Properties predicted by machine learning for real and hypothetical materials:

| compound | space group | case | functional | result |
|---|---|---|---|---|
| CsScCaSe3 | P21/m | - | ML-r2SCAN+rVV10 shifted to the HSE06 gap | photovoltaic efficiency limit of a 0.5 μm film from direct optical transitions 4.5 % |
| yttrium iron rhodium arsenide (YFe$_{3}$RhAs$_{12}$) | #11 | - | ML-r²SCAN | isochoric specific heat capacity (298 K) 0.311 J g⁻¹ K⁻¹ |
| zinc cadmium sulfide (Zn$_{2}$CdS$_{3}$) | #9 | V$_{Cd}^{0}$, in the cadmium-rich limit | ML-r2SCAN+rVV10 | net moment change 0.00 μB |
| titanium hafnium nitride (TiHf$_{2}$N) | #194 | - | ML-r²SCAN | unscreened free-electron (Drude) plasma energy 3.32 eV |
| Zn$_{2}$TeS | #115 | - | ML-r2SCAN shifted to the HSE06 gap | refractive index extrapolated to infinite wavelength 2.53 |
| LiInSeS | #9 | - | ML-r2SCAN+rVV10 and r2SCAN | hole polaron coupling constant (Froehlich alpha) 1.31 |
| Zn-Re compound Zn$_{4}$Re$_{3}$ | #166 | - | ML-r²SCAN | longitudinal wave speed c$_{L}$ 4.66 km/s |
| Cs14Rb2Zr3Mo9O40 | P2 | - | ML-r²SCAN | maximum phonon wavenumber 943 1/cm |